| Compound | Symmetry | Functional | Imaginary dielectric function ε2 (interband only) at 0.5 eV |
|---|---|---|---|
| Ag3Al2Zn7 | Cmmm | ML-DFT (r2SCAN) | 120 |